At the ML-r²SCAN+rVV10 level, melt-quenched amorphous 53.9B<sub>2</sub>O<sub>3</sub>·20Ta<sub>2</sub>O<sub>5</sub>·26.1HfO<sub>2</sub> (remark: a learned potential made the glass) shows a density of 4.8 g/cc.
According to ML-r²SCAN+rVV10, melt-quenched amorphous 80.4In<sub>2</sub>O<sub>3</sub>·13.1MgO·6.5Al<sub>2</sub>O<sub>3</sub> (remark: a learned potential made the glass) has a density of 6.5 g/cc.
At the ML-r²SCAN+rVV10 level, melt-quenched amorphous Si<sub>0.63</sub>Al<sub>0.37</sub>O<sub>0.709</sub>N<sub>0.738</sub> (remark: a learned potential made the glass) shows a density of 2.9 g/cc.
At the ML-r²SCAN+rVV10 level, melt-quenched amorphous Ge<sub>11</sub>Se<sub>53</sub>S<sub>36</sub> (remark: a learned potential made the glass) shows a density of 3.4 g/cc.